Neither calculated nor measured, every value below is a machine-learned model's estimate of what the named method would find. Some random noise has been added.

The pair binding strength (energy by which the neutral pair lies below its separate neutral constituents) for Au at a site normally held by Cd immediately neighbouring an interstitial Ta atom in zinc-blende CdTe, according to ML-predicted HSE06, is 2.8 eV.
For Co(0001) on SiO2(0001) (quartz structure) with 1.3e15 atoms/cm² of N between them (remark: this method failed a lab check: a work of adhesion's change between two substrates), the work of separation at the ML-predicted r2SCAN+rVV10 level of theory is 0.4 J/m2.
Density functional theory with ML-predicted r2SCAN puts the dopant segregation energy (best interface site relative to the semiconductor interior, negative if the interface is preferred) for the Co interstitial where Mo3Ge (A15) meets Si(001) (remark: an idealized interface) at -2.1 eV.
The ML-predicted r2SCAN number for the dopant segregation energy (best interface site relative to the semiconductor interior, negative if the interface is preferred) of one Ti atom in an interstitial position at the amorphous Ta0.6Si0.4O2.3/Si(001) interface (remark: an idealized interface; a learned potential made the glass) is -1.1 eV.
When the Fe_i defect adjacent to the Fe_i defect in SiGe (F-43m) is treated with ML-predicted HSE06, the neutral-pair binding energy is about 1.2 eV.
When the Nb3In/Si(111) heterointerface hosting one Pd atom in an interstitial position (remark: an idealized interface) is treated with ML-predicted r2SCAN, the bulk-to-interface transfer energy (dopant energy at the best interface site minus that in the semiconductor) is about -2.4 eV.
We report the ML-predicted r2SCAN+rVV10 relaxed adhesion energy (work per area to split the interface, minimized over which surface keeps the impurity) for a film of Pb(111) on AlF3(01-12) (rhombohedral trifluoride structure) with 7.3e14 atoms/cm² of N at the interface (remark: this method failed a lab check: a work of adhesion's change between two substrates) as about 0.32 J/m².
ML-predicted r2SCAN | interstitial Cr sitting between the Mo3Si film and the Si(110) surface (remark: an idealized interface) | interfacial dopant segregation energy | about -2.42 eV
Result for bulk 2H-WSe2 with Ru at an interstitial site sitting right next to a single Ru atom replacing W, ML-predicted HSE06 level, neutral binding energy (referenced to the two isolated neutral defects, positive if pairing is favoured): about 1.45 eV.
Density functional theory with ML-predicted HSE06 puts the pair stabilization energy (energy saved by combining two neutral defects into a neutral complex) for an added Ru atom on top of the layer adjacent to substitutional Ni on the W site in monolayer WSe2 at 3.5 eV.
Here the best-site segregation energy (interface minus semiconductor interior) for an extra H atom between lattice sites where amorphous Ga2O3 meets Si(001) (remark: an idealized interface; a learned potential made the glass) is given by ML-predicted r2SCAN as -1.2 eV.
